crystal, space group, method, static dielectric constant
Hf₃TiTe₈O₂₄, "P2₁/c, #14", ML-r2SCAN, 21.8
RbCa₂₃Zr₃TaO₃₂, "Fmm2, #42", ML-r2SCAN0, 12.6